ML-r2SCAN+rVV10 with HSE06 band edges gives the IrO2 (110)–monolayer BiOCl interface (remark: this method failed a lab check) an n-type SBH of 0.33 eV.